YGdO2 (P6_3/mmc, hexagonal), neutral missing oxygen atom, O-rich limit by ML-r²SCAN => defect formation enthalpy ΔH_f 6.87 eV
Pd9Mg2Sb (P4/mmm, tetragonal), neutral missing palladium atom, Pd-rich limit by ML-r²SCAN => defect formation enthalpy ΔH_f 0.90 eV
Be3CuSe4 (P-43m, cubic), neutral missing beryllium atom, Be-rich limit by ML-r²SCAN => defect formation enthalpy ΔH_f 2.91 eV
C14H15BrClN3O3 (P-1, triclinic), neutral missing oxygen atom, O-rich limit by ML-HSE => defect formation enthalpy ΔH_f 1.76 eV
VSi7Ni2Sn (P2_12_12_1, orthorhombic), neutral missing vanadium atom, V-rich limit by ML-r²SCAN => defect formation enthalpy ΔH_f 2.76 eV
Cd3SrS4 (I-42m), neutral S vacancy, S-rich by ML-r²SCAN => defect formation enthalpy ΔH_f 2.86 eV
Ti2RuO (P-6m2), neutral Ru vacancy, Ru-rich by ML-r²SCAN => defect formation enthalpy ΔH_f 1.34 eV
CdMg2Se3 (Cmc2_1, orthorhombic), neutral missing selenium atom, Se-rich limit by ML-r²SCAN => defect formation enthalpy ΔH_f 3.54 eV